Machine-learning estimates, not calculations

1. Ni(001)/VB(111) (CrB type) interface: ML-r2SCAN+rVV10 (remark: this method has passed no lab check, and failed one on pairs that react) work of separation (WoS) 4.86 J/m2
2. W(111) [Pm-3n] covered by ZrSi2(010) [Cmcm]: ML-r2SCAN+rVV10 work of interfacial separation 5.15 J/m2
3. Ta5B6(010) [Cmmm] covered by Co(0001) [P63/mmc]: ML-r2SCAN+rVV10 work of interfacial separation 5.72 J/m2
4. MgSiAs2(110) [I-42d] covered by MgGeP2(110) [I-42d]: ML-r2SCAN+rVV10 work of interfacial separation 1.7 J/m2